Please note that all values here are machine-learned estimates of the indicated method's results, not actual calculations or measurements. Some random noise has been added.

Q: What is the ML-predicted r2SCAN segregation energy (negative when the best interface site is more stable than a site inside the semiconductor) for one Au atom in an interstitial position at the junction of Pd and Si(110) (remark: an idealized interface)? A: -2.84 eV.
For a single vanadium interstitial at an interface site in the HfSn/Si(001) stack (remark: an idealized interface), the segregation energy (best interface site versus semiconductor bulk, negative values favour pile-up) at the ML-predicted r2SCAN level of theory is -2.60 eV.
For reference, the ML-predicted r2SCAN interfacial segregation energy for Ga on a host lattice site at the W5Si3/Si(111) interface (remark: an idealized interface) is -0.8 eV.
According to ML-predicted r2SCAN, the segregation energy per dopant atom for N at an interstitial site at the plane of contact between EuSi2 and SiGe(001) (remark: an idealized interface) equals -3.18 eV.
[ML-predicted r2SCAN] The interface segregation energy for an interstitial C atom at the boundary between Si(111) and a film of Zr (remark: an idealized interface) is -3.24 eV.
Based on ML-predicted r2SCAN, the segregation energy for a substitutional Zn atom at the plane of contact between NbPt2 (relaxed from COD 1523673) and Si(111) (remark: an idealized interface) is estimated at -1.7 eV.
The value we adopt for the ML-predicted r2SCAN segregation energy (energy change on moving the dopant from inside the semiconductor to its most stable interface site) of the C_i defect at the interface that Si(001) forms with Ba (remark: an idealized interface) is about -2.9 eV.
Estimated interface segregation energy (lowest-energy interface site minus semiconductor bulk site) for substitutional Al on the Ge site sitting between the Pd2Si film and the Ge(111) surface (remark: an idealized interface) (ML-predicted r2SCAN): -1.16 eV.
The interface segregation energy (referenced to the dopant inside the semiconductor, negative if the best interface site attracts it) that ML-predicted r2SCAN assigns to a single Pd interstitial in the interfacial region of W5Si3 (W5Si3 type)/Si(111) (remark: an idealized interface) is -1.6 eV.
The value we adopt for the ML-predicted r2SCAN segregation energy (final minus initial energy as the dopant leaves the semiconductor interior for the best interface site) of the Hf interstitial at the plane of contact between Er3Si5 and Ge(110) (remark: an idealized interface) is about -2.4 eV.
According to ML-predicted r2SCAN, the interface segregation energy (referenced to the dopant inside the semiconductor, negative if the best interface site attracts it) for a single Al atom replacing Si sitting between the Y film and the Si(111) surface (remark: an idealized interface) equals -1.51 eV.
The entry for LaCu2 (relaxed from COD 1524225) on Si(001) with an extra Nb atom between lattice sites at the interface (remark: an idealized interface) records the ML-predicted r2SCAN interfacial dopant segregation energy as about -2.7 eV.
With the ML-predicted r2SCAN functional, the segregation energy (final minus initial energy as the dopant leaves the semiconductor interior for the best interface site) for interstitial Ti where Pt2Sn3 (relaxed from COD 1522860) meets Si(110) (remark: an idealized interface) works out to -1.3 eV.
Note on Sn occupying one Si site at the interface between amorphous Al0.6Hf0.4O1.7 and SiGe(001) (remark: an idealized interface; a learned potential made the glass): interfacial segregation energy with ML-predicted r2SCAN is -0.3 eV.
The ML-predicted r2SCAN segregation energy (energy change on moving the dopant from inside the semiconductor to its most stable interface site) for interstitial F at the interface of Mg (hcp) on Si(001) (remark: an idealized interface) is about -3.0 eV.
The ML-predicted r2SCAN prediction for the dopant segregation energy (positive if the dopant prefers the semiconductor interior to every interface site) of the Pd interstitial at the Ge(001) face beneath a layer of Mo3Si (remark: an idealized interface) is -1.78 eV.
The ML-predicted r2SCAN prediction for the segregation energy (minimum dopant energy over interface sites minus its energy within the semiconductor) of a substitutional Sb atom at the buried interface of Pd-covered SiGe(110) (remark: an idealized interface) is -1.1 eV.
